a-HfAlOxNy (Hf:Al = 59:41, O:N = 71:29) was studied in ML-r²SCAN+rVV10 (remark: a learned potential made the glass), where its gravimetric density equals 7.6 g/cm^3. Within ML-r²SCAN+rVV10, a-ZnHfOxNy (Zn:Hf = 90:10, O:N = 60:40) (remark: a learned potential made the glass) is found to have a gravimetric density of 6.1 g/cm^3. a-Ge19Nb24Se57 was studied in ML-r²SCAN+rVV10 (remark: a learned potential made the glass), where its gravimetric density equals 4.9 g/cm^3. Within ML-r²SCAN+rVV10, a-Hf0.39Si0.38Al0.23O1.885 (remark: a learned potential made the glass) is found to have a gravimetric density of 5.3 g/cm^3. Within ML-r²SCAN+rVV10, amorphous Hf80Ta20 oxynitride with 50% N (remark: a learned potential made the glass) is found to have a gravimetric density of 10.0 g/cm^3. Within ML-r2SCAN meta-GGA, amorphous B40N48P12 (remark: a learned potential made the glass) is found to have a gravimetric density of 2.5 g/cm^3. Within ML-r²SCAN+rVV10, amorphous Zn71B29 oxide (remark: a learned potential made the glass) is found to have a gravimetric density of 4.6 g/cm^3. a-ZrSiOxNy (Zr:Si = 64:36, O:N = 52:48) was studied in ML-r²SCAN+rVV10 (remark: a learned potential made the glass), where its gravimetric density equals 4.7 g/cm^3.